# Approximate values from a learned model for materials that may not exist

With ML-r²SCAN, we obtain for amorphous SiO2/HfO2 with an oxide layer of 75% Lu and 25% Gd (remark: a learned potential made the glass; this method failed a lab check; the HfO2 is largely crystalline) a gate threshold voltage shift of -0.292 V.

With ML-r2SCAN+rVV10, we obtain for Rh(001) on ZnO(10−10) (wurtzite structure) (remark: this method failed a lab check) a separation work of 2.12 J m-2.

With ML-r²SCAN, we obtain for a neutral nickel vacancy defect in Y3Sc3Ni2Ru4 (P-6m2) (Ni-rich) a formation enthalpy of 0.90 eV.

With ML-r²SCAN, we obtain for BaAu4Bi (F-43m) a free-carrier plasma frequency of 3.38 eV.

Calculations on MnPt (Pm-3m) with ML-r2SCAN, quasi-harmonic to first order yield a r²SCAN orientation-averaged coefficient of linear thermal expansion at 300 K of 10.2 ppm/°C.

Calculations on TiW on amorphous Al2O3 with ML-r²SCAN (remark: a learned potential made the glass; this method failed a lab check) yield an eWF of 3.73 eV.

With ML-r²SCAN, we obtain for a (1 1 4)-oriented surface of SrTaNbIr2 (I-4m2) a work function Φ of 3.31 eV.

Calculations on MnLuN2 (P3m1) with ML-r²SCAN yield an estimated VBM–CBM gap of 0.00 eV.

With ML-HSE06, we obtain for N on S's site in BS2 (P21/c) (remark: further charges may be stable) a (-/0) acceptor level above the valence band of 1.12 eV.

With ML-r2SCAN+rVV10, we obtain for cubic tantalum nitride (100)/tetragonal AgIn5Se8(001) (remark: this method failed a lab check) an ideal work of separation (W_sep) of 1.09 J m-2.

Calculations on P-3m1 CaZn2P2(10-11) on Pna21 ZnSiN2(100) with ML-r2SCAN+rVV10 (remark: this method failed a lab check) yield an ideal work of separation (W_sep) of 1.27 J m-2.

With ML-r²SCAN, we obtain for a neutral aluminum vacancy defect in Al4Au3Ge (Pmm2) (Al-rich) a formation enthalpy of 0.93 eV.

With ML-r²SCAN, we obtain for Sr5Sc5Cu5Se6S9 (P-1) (at 300 K) a lattice thermal conductivity without isotope scattering of 1.55 W/mK.

With ML-HSE06, we obtain for Ba5(BO3)3Cl (C222_1) an estimated VBM–CBM gap of 5.44 eV.

With ML-r²SCAN, we obtain for a niobium carbide/c-BN(110) Schottky junction an energy per unit interface area of 3.54 J m-2.

With ML-r²SCAN, we obtain for a (0 1 0)-oriented surface of AlGeO2N (Cc) a surface energy σ of 1.80 J m-2.

Calculations on KLi7Th2P2O13 (Pna2_1) with ML-r2SCAN+rVV10 yield a bulk modulus of 89 GPa.

With ML-r2SCAN+U, we obtain for a neutral vanadium vacancy defect in SnVO2 (C2/m) (V-rich) a formation enthalpy of 3.47 eV.

With ML-r2SCAN+rVV10, we obtain for a bilayer of CaBr2O4 (remark: this method failed a lab check) a work of adhesion (Wad) of 0.364 J m-2.

With ML-r2SCAN+rVV10, we obtain for Zn2V2O7 (P-3) an estimated VBM–CBM gap of 2.60 eV.

With ML-r²SCAN, we obtain for Li5NbIn2SeO10 (P-1) (at 300 K) a lattice thermal conductivity without isotope scattering of 2.98 W/mK.

Calculations on hexagonal BaAgSb(0001)/zircon-type zirconium silicate (100) with ML-r2SCAN+rVV10 (remark: this method failed a lab check) yield an ideal work of separation (W_sep) of 0.50 J m-2.

With ML-HSE06, we obtain for Sr2YInTe5 (Cmc2_1) an estimated VBM–CBM gap of 1.49 eV.

Calculations on In0.6Sn0.27Zn0.13O1.57 glass with ML-r2SCAN+rVV10 (remark: a learned potential made the glass) yield an elastic modulus of 112 GPa.

Calculations on Ca2GaSbN4 (Pmn2_1) with ML-HSE06 yield an estimated VBM–CBM gap of 2.07 eV.

Calculations on Si0.51Sc0.49OxNy glass (N/(N+O) = 0.36) with ML-r²SCAN (remark: a learned potential made the glass) yield an E_form of -2.56 eV per atom.

Calculations on La migration by the interstitial mechanism in La2InTe (P4/mmm) (path: the easiest) with ML-r2SCAN+rVV10 on a learned potential's paths yield a barrier height for migration of 0.37 eV.

With ML-r²SCAN, we obtain for CsRb4CuP2 (P63/mmc) a ΔEf of -0.35 eV per atom.

With ML-r2SCAN+rVV10, we obtain for NbSe4Br (Pm) a ΔEf of -0.63 eV per atom.

Calculations on a (01-12)-oriented surface of Se (selenium) (R-3) (from the bulk band edges) with ML-r2SCAN+rVV10 yield an ionization energy of 5.35 eV.

Calculations on Fe3Pt2Zn (P6_3mc) with ML-r²SCAN yield an estimated VBM–CBM gap of 0.00 eV.

Calculations on BaYAgSe2S (Cmcm) with ML-r2SCAN+rVV10 yield a bulk modulus of 55 GPa.